{"compound": "MgMn3Ni8O16", "space_group": "Pm", "system": "(10-1) surface", "method": "ML-r2SCAN", "surface energy [J/m²]": 1.39}
{"compound": "BiO4V", "space_group": "P-3", "system": "(11-20) surface", "method": "ML-r2SCAN", "surface energy [J/m²]": 0.39}